Within ML-r²SCAN, Sc₉Sn₂TeH₈O₄ (#156) is found to have an intrinsic resistivity at 300 K of 55 μΩ cm.